Estimates, from a fitted model

Subject: TeO2F2 (R-3m) ML-estimated refractive index
Hi, the value is 1.6.